formula; symmetry; system; functional; remark; (-1/0) defect level below the bottom of the conduction band [eV]
tetragonal ordered Hg0.25Cd0.75Te; I-42m; Na incorporated on the Hg sublattice; ML-r2SCAN+rVV10 with HSE06 band edges; further charges may be stable; 1.1
hexagonal AcCl3; P6_3/m; Nb incorporated on the Ac sublattice; ML-r2SCAN+rVV10 with HSE06 band edges; further charges may be stable; 1.9